Predictions of a model fitted to DFT (not simulated directly)

Hf [P6/mmm], dilute limit of Au doping by ML-r2SCAN meta-GGA -> solution energy E_sol (elemental solute reference) -0.45 eV
monolayer PdS₂ contacted by TiTe₂ by ML-r2SCAN+rVV10 -> ideal work of separation (unrelaxed) 0.27 J/m²